Estimates, from a fitted model

ML-estimated Debye temperature [K]:
NdYCd is 195
LaNi1.4Al3.6 is 455
HfNi4N2 (space group P42/mnm) is 417
YGa0.9Al1.1 is 362
Ba1.97Sr0.03GaVTe6 is 154
CsTi2SiAg3O8 is 318
YbAgPd4 is 249
NiFeVSi (space group F-43m) is 410